At the ML-r2SCAN+rVV10 level, a-Sr0.5Si0.5O1.327N0.115 (remark: a learned potential made the glass) shows a density ρ of 3.68 g/cc.
At the ML-r2SCAN+rVV10 level, amorphous 82.4SiO2·13.5B2O3·4.1Al2O3 (remark: a learned potential made the glass) shows a density ρ of 2.14 g/cc.